Values estimated by a neural network for possibly hypothetical materials (not simulated directly).

La6RhSn2N in R3 was studied in ML-DFT (r2SCAN), where its imaginary part of the interband dielectric function at 3 eV equals 13.